Surrogate-model predictions for real and hypothetical materials (not calculations):

[ML-r2SCAN] orthorhombic Mg₆TiO₈ (space group Cmcm): εs = 12.2
[ML-PBEsol] tetragonal Sc₄Ir₄Ru₈C₃N (space group P4/mmm): predicted electronic band gap = 0.00 eV